ScGa3/GaAs(110) interface
functional: ML-r2SCAN with HSE06 band edges
remark: this method failed a lab check
Schottky barrier to the valence band: 0.73 eV